Crystal; Symmetry; System; Method; Remark; Result
O7Po3Zn; R-3, #148; -; ML-r2SCAN+U; -; vibrational Helmholtz free energy at 298 K 14 meV per atom
Ir2PtZn8; P6/mmm, #191; -; ML-r²SCAN; -; average interband dielectric loss factor ε″ over the 800–2500 nm band 38
Ga3I2Sr4; C2/m, #12; -; ML-r²SCAN; -; shear sound velocity 2.0 km/s
Ag2CdS8Y2Zn3; P1, #1; -; ML-r2SCAN shifted to the HSE06 gap; -; direct optical absorption onset E_onset at 1 μm⁻¹ 3.1 eV
MgRh/4H-SiC(000-1); -; -; ML-r2SCAN with HSE06 band edges; this method failed a lab check; hole barrier height 1.5 eV
Cl2O6Pb3S2; Pna2_1, #33; -; ML-r²SCAN; -; CB1–CB2 separation 0.0 eV
C4H8N10O4; P21/c; -; ML-r2SCAN+rVV10; -; elastic constant C66 10 GPa
nickel(001) on top of anti-CdI2-structured diniobium carbide (01−12); -; -; ML-r2SCAN+rVV10; this method failed a lab check; equilibrium wetting angle θ_eq 64 °
As2Te2O9; Cc; -; ML-r²SCAN; -; hole Fröhlich coupling constant 5
Mg2Sn3O8; P63mc; interstitial Cl; ML-r2SCAN, against HSE06's band edges; -; deepest defect level measured from the nearest band edge 1.4 eV
NaBi2F12; P-1; -; ML-r2SCAN+rVV10 shifted to the HSE06 gap; -; direct optical absorption onset E_onset at 10 μm⁻¹ 4.6 eV
Zr(SO3)2; P21; -; ML-r²SCAN; -; polaron binding energy for electrons 286 meV